We used a machine-learned model to estimate what the named method would give for every value below; these are not calculations or measurements. Some random noise has been added.

What does surrogate DFT (r2SCAN) give for the solute segregation energy (energy with the dopant at its preferred interface site less that with it in the semiconductor) of the Ta/Si (110) interface with the Zn-on-Si substitution (remark: an idealized interface)? -1.7 eV.
If surrogate r2SCAN+rVV10 is used for Pd₂Si (101̄1) (Fe2P structure) covered first with 0.94 ML of O and then with Ir (001) (remark: this method has passed no lab check, and failed one on pairs that react), the resulting separation energy per unit area (after relaxation, impurity kept on the side that minimizes the energy) is 2.3 J/m².
Estimated stepwise interstitial binding energy for Ge containing S at an interstitial site attached to the CV complex (remark: all defects neutral) (surrogate hybrid DFT (HSE06)): 4.2 eV.
The entry for an interface between YB₂ and Si (111) containing one W atom in an interstitial position (remark: an idealized interface) records the surrogate DFT (r2SCAN) interface segregation energy (referenced to the dopant inside the semiconductor, negative if the best interface site attracts it) as -0.92 eV.
Turning to a complex of a zinc interstitial defect and a boron interstitial defect in ceria (CeO<sub>2</sub>), the surrogate hybrid DFT (HSE06) binding energy E<sub>b</sub> for neutral defects (isolated defects minus complex) amounts to about -0.3 eV.
Within the surrogate hybrid DFT (HSE06) approximation, the complex binding energy for neutral pair from neutral constituents (energy cost of separating the pair) for the Re$_{Cu}$–Cl$_{i}$ pair in cuprite (cuprous oxide) takes the value 1.8 eV.
Based on surrogate DFT (r2SCAN), the bulk-to-interface segregation energy for the vanadium interstitial at the interface between Cr₃Si (A15) and SiGe (110) (remark: an idealized interface) is estimated at about -3.19 eV.
At the surrogate DFT (r2SCAN) level, the work of separation (relaxed, with the impurity staying on whichever surface gives the lower energy) for the Ta (110)-on-AlF₃ (011̄2) (rhombohedral trifluoride structure) interface carrying Cl at an areal density of 12.5 nm^-2 (remark: not checked against measurements) is 0.1 J/m².
When Sr on Hf's site next to Zn on Zr's site in HfZrO4 (Pc, an ordered alloy) is treated with surrogate hybrid DFT (HSE06), the complex binding energy for neutral pair from neutral constituents (positive if bound) is -0.01 eV.
Using surrogate DFT (r2SCAN), we find that the work of separation after relaxation for AlF₃ (101̄0) (rhombohedral trifluoride structure) coated with Rh (001), with a sheet density of 2.5e14 C atoms per cm² at the boundary (remark: not checked against measurements) is about 0.17 J/m².
Going by surrogate hybrid DFT (HSE06), the binding energy (energy cost of separating the pair) for neutral pair from neutral constituents for a Pd<sub>i</sub>-Li<sub>Ge</sub> pair in zinc blende SiGe (chemically ordered alloy) should be about 3.5 eV.
Evaluating the segregation energy (dopant energy at the best interface site minus that inside the semiconductor) for one B atom in place of a host Si atom at the interface of SiO₂ on Si (100) (remark: an idealized interface; a learned potential made the glass) with surrogate DFT (r2SCAN) gives about -0.3 eV.
Note that the surrogate r2SCAN+rVV10 relaxed separation work for the Nb (110)/TiO2-terminated BaTiO₃ (001) (cubic perovskite structure) boundary decorated with B at an areal density of 5.3 nm^-2 (remark: this method failed a lab check: a work of adhesion's change between two substrates) is 2.78 J/m².
The value we adopt for the surrogate DFT (r2SCAN) best-site segregation energy (interface minus semiconductor interior) of an interface between ZrIr₃ (relaxed from COD 1523584) and Si (111) containing an extra Cr atom between lattice sites (remark: an idealized interface) is -1.9 eV.
Note that the surrogate r2SCAN+rVV10 interfacial work of separation (both surfaces relaxed, impurity retained by the one that binds it more strongly) for SrMoO₃ (110) (cubic perovskite structure) coated with W (110), with C at 0.42 monolayer coverage at the boundary (remark: this method has passed no lab check, and failed one on pairs that react) is 2.8 J/m².
In the case of the Ni₃Ge/Si (111) interface with a substitutional Mg atom (remark: an idealized interface), the interfacial dopant segregation energy from surrogate DFT (r2SCAN) is -2.8 eV.
